Estimated by a model fitted to DFT

a film of InTe(110) [Fm-3m] on MgRh2O4(110) [Fd-3m] was studied in ML-estimated r²SCAN+rVV10 (remark: this method failed a lab check: work of separation), where its ideal work of separation equals 2.4 J m⁻².
Within ML-estimated r²SCAN+rVV10, a film of MoO2(010) [P21/c] on Ag2SiS3(001) [P21/c] (remark: this method failed a lab check: work of separation) is found to have an ideal work of separation of 0.4 J m⁻².
Na(110) in contact with Sr-terminated SrZrO3(010) was studied in ML-estimated r²SCAN+rVV10 (remark: this method failed a lab check: a work of adhesion's change between two substrates), where its ideal work of separation equals 0.5 J m⁻².
K(110) on PbF2(110) (fluorite structure) was studied in ML-estimated r²SCAN+rVV10 (remark: this method failed a lab check: a work of adhesion's change between two substrates), where its ideal work of separation equals 0.5 J m⁻².
Within ML-estimated r²SCAN+rVV10, a film of NbN(10-11) [P-6m2] on PrScO3(100) [Pnma] (remark: this method failed a lab check: work of separation) is found to have an ideal work of separation of 2.6 J m⁻².
Within ML-estimated r²SCAN+rVV10, I4/mcm CuAl2(101) on Pm-3m FeRh(100) is found to have an ideal work of separation of 3.4 J m⁻².
a film of W(110) [Im-3m] on Au(110) [Fm-3m] was studied in ML-estimated r²SCAN+rVV10, where its ideal work of separation equals 3.4 J m⁻².
Within ML-estimated r²SCAN+rVV10, a film of CrSb(0001) [P63/mmc] on CaCd2Sb2(0001) [P-3m1] (remark: this method failed a lab check: work of separation) is found to have an ideal work of separation of 1.2 J m⁻².
a film of BaWO4(001) [I41/a] on Cu2ZnSnSe4(100) [I-4] was studied in ML-estimated r²SCAN+rVV10, where its ideal work of separation equals 0.3 J m⁻².
Within ML-estimated r²SCAN+rVV10, a film of Po(100) [Pm-3m] on YTaO4(001) [P2/c] (remark: this method failed a lab check: work of separation) is found to have an ideal work of separation of 0.4 J m⁻².
Within ML-estimated r²SCAN+rVV10, a film of CrB(111) [Cmcm] on YSi(010) [Cmcm] is found to have an ideal work of separation of 2.5 J m⁻².
a film of MnBi(10-10) [P63/mmc] on GeO2(110) [P42/mnm] was studied in ML-estimated r²SCAN+rVV10 (remark: this method failed a lab check: work of separation), where its ideal work of separation equals 0.9 J m⁻².
a film of ZrAl3(001) [I4/mmm] on CuAu3(100) [Pm-3m] was studied in ML-estimated r²SCAN+rVV10, where its ideal work of separation equals 3.8 J m⁻².
a film of LiGa(111) [Fd-3m] on Tc(0001) [P63/mmc] was studied in ML-estimated r²SCAN+rVV10, where its ideal work of separation equals 2.2 J m⁻².
a film of Pt6Si5(001) [P21/m] on CaAgP(0001) [P-62m] was studied in ML-estimated r²SCAN+rVV10 (remark: this method failed a lab check: work of separation), where its ideal work of separation equals 1.6 J m⁻².
a film of LaPb3(111) [Pm-3m] on Ba2PbO4(112) [I4/mmm] was studied in ML-estimated r²SCAN+rVV10 (remark: this method failed a lab check: work of separation), where its ideal work of separation equals 1.9 J m⁻².
Pm-3m Cu3Au(110) on Cmcm NaAlF4(010) was studied in ML-estimated r²SCAN+rVV10 (remark: this method failed a lab check: work of separation), where its ideal work of separation equals 0.5 J m⁻².
Fm-3m TiC(100) on Fm-3m LuS(100) was studied in ML-estimated r²SCAN+rVV10, where its ideal work of separation equals 1.6 J m⁻².
Within ML-estimated r²SCAN+rVV10, a film of Zr2Ni(101) [I4/mcm] on Cu(100) [Fm-3m] is found to have an ideal work of separation of 3.5 J m⁻².
Within ML-estimated r²SCAN+rVV10, Pm-3m AuZn(110) on I4/mmm Pt2Si(101) is found to have an ideal work of separation of 2.5 J m⁻².
I4/mmm Hf3Te2(001) on Fd-3m HfMo2(100) was studied in ML-estimated r²SCAN+rVV10, where its ideal work of separation equals 2.1 J m⁻².
a film of Ag(100) [Fm-3m] on SnTe(100) [Fm-3m] was studied in ML-estimated r²SCAN+rVV10 (remark: this method failed a lab check: work of separation), where its ideal work of separation equals 1.1 J m⁻².
a film of Pd7Se4(100) [P21212] on Ag(111) [Fm-3m] was studied in ML-estimated r²SCAN+rVV10, where its ideal work of separation equals 1.9 J m⁻².
a film of K(110) [Im-3m] on Ni2In3(01-11) [P-3m1] was studied in ML-estimated r²SCAN+rVV10, where its ideal work of separation equals 1 J m⁻².
a film of Pt(100) [Fm-3m] on TiB(001) [Pnma] was studied in ML-estimated r²SCAN+rVV10, where its ideal work of separation equals 5.7 J m⁻².
Within ML-estimated r²SCAN+rVV10, a film of In(110) [I4/mmm] on RbCl(100) [Fm-3m] (remark: this method failed a lab check: work of separation) is found to have an ideal work of separation of 0.2 J m⁻².
I4/mmm MoSi2(001) on I-42m Ag2BaGeS4(001) was studied in ML-estimated r²SCAN+rVV10 (remark: this method failed a lab check: work of separation), where its ideal work of separation equals 1 J m⁻².
Within ML-estimated r²SCAN+rVV10, Be(0001) in contact with NiGe(011) (remark: this method has passed no lab check, and failed one on pairs that react) is found to have an ideal work of separation of 2 J m⁻².
Fm-3m Al(111) on P-3m1 CaMg2N2(10-11) was studied in ML-estimated r²SCAN+rVV10 (remark: this method failed a lab check: work of separation), where its ideal work of separation equals 1 J m⁻².
Within ML-estimated r²SCAN+rVV10, a film of TmIn3(110) [Pm-3m] on RbSmSe2(10-14) [R-3m] (remark: this method failed a lab check: work of separation) is found to have an ideal work of separation of 0.8 J m⁻².
Within ML-estimated r²SCAN+rVV10, a film of Pd4S(110) [P-421c] on Sb2Te3(0001) [R-3m] (remark: this method failed a lab check: work of separation) is found to have an ideal work of separation of 1.6 J m⁻².
Within ML-estimated r²SCAN+rVV10, Fddd Ag2SO4(011) on P-4m2 AlInP2(112) [zincblende (110)] is found to have an ideal work of separation of 1.6 J m⁻².